These calculated values have been blurred a little, so none is exact.

If you need the segregation energy from bulk Si₀.₅Ge₀.₅ for substitutional C on Ge or Si sites at the Si₀.₅Ge₀.₅/Si(001) interface (1.69 x 10^14 cm^-2) (remark: the alloy is an ordered stand-in), approximate DFT-HSE06 gives about -0.22 eV.
Going by approximate DFT-HSE06, the E_seg (from bulk Si) for substitutional B on Ge or Si sites at the Si₀.₅Ge₀.₅/Si(001) interface (1.69 x 10^14 cm^-2) (remark: the alloy is an ordered stand-in) should be about -0.29 eV.
The E_seg (from bulk Ge) that approximate DFT-r2SCAN assigns to an interfacial Be_Ge or Be_Si defect in the Ge/Si(110) heterostructure (1.59 x 10^14 cm^-2) is 0.18 eV.
Applied to the Sn-for-Al or Sn-for-Ga substitution at the heterointerface of Al₀.₂₅Ga₀.₇₅N on (0001)-oriented GaN (2.85 x 10^14 cm^-2), approximate DFT-r2SCAN gives the segregation energy from bulk Al₀.₂₅Ga₀.₇₅N as -0.06 eV.
Next is an interfacial Zn_Ge or Zn_Si defect in the Ge/Si(111) heterostructure (1.95 x 10^14 cm^-2), where approximate DFT-HSE06 puts the E_seg (from bulk Si) at about -0.9 eV.
If you need the segregation energy from bulk In₀.₂₅Ga₀.₇₅As for the Mn-for-Ga or Mn-for-In substitution at the heterointerface of In₀.₂₅Ga₀.₇₅As on (001)-oriented GaAs (1.56 x 10^14 cm^-2), approximate DFT-r2SCAN gives about 0.00 eV.
The entry for the Mn-for-Ga or Mn-for-In substitution at the heterointerface of In₀.₂₅Ga₀.₇₅N on (0001)-oriented GaN (2.85 x 10^14 cm^-2) (remark: a nearly equal site gives another shift) records the approximate DFT-r2SCAN segregation energy from bulk In₀.₂₅Ga₀.₇₅N as about 0.0 eV.
Approximate DFT-r2SCAN predicts the segregation energy from bulk GaSb for C replacing Sb at the interface between InAs and the GaSb(001) substrate (1.33 x 10^14 cm^-2) to be -0.13 eV.
This section concerns tin incorporated on aluminum, gallium or indium sites at the interface between In₀.₅Al₀.₅As and the In₀.₅Ga₀.₅As(001) substrate (1.44 x 10^14 cm^-2), whose segregation energy from bulk In₀.₅Ga₀.₅As in approximate DFT-HSE06 is about 0.1 eV.
In the case of an interstitial Cu atom at the Si₀.₅Ge₀.₅-on-Si(001) interface (0.84 x 10^14 cm^-2) (remark: another sort of site lies lower; the alloy is an ordered stand-in), the segregation energy from bulk Si₀.₅Ge₀.₅ from approximate DFT-r2SCAN is -0.3 eV.
For Na as an interstitial at the interface of GaP on Si(001) (1.69×10¹⁴ per cm²), approximate DFT-r2SCAN gives the segregation energy from bulk GaP as about -0.16 eV.
If you need the E_seg (from bulk Si) for an interstitial F atom at the Si₀.₇₅Ge₀.₂₅-on-Si(001) interface (1.69 x 10^14 cm^-2) (remark: the alloy is an ordered stand-in), approximate DFT-r2SCAN gives 0.0 eV.
If approximate DFT-HSE06 is used for substitutional Mg on Ge or Si sites at the Si₀.₇₅Ge₀.₂₅/Si(001) interface (1.69 x 10^14 cm^-2) (remark: the alloy is an ordered stand-in), the resulting E_seg (from bulk Si) is about -0.3 eV.
For the Cd-for-Al or Cd-for-Ga substitution at the heterointerface of AlN on (0001)-oriented GaN (2.85 x 10^14 cm^-2), the segregation energy from bulk AlN expected from approximate DFT-r2SCAN is -0.22 eV.
The approximate DFT-HSE06 E_seg (from bulk Ge) for an interfacial Sn_Ge or Sn_Si defect in the Ge/Si(001) heterostructure (1.69 x 10^14 cm^-2) is 0.03 eV.
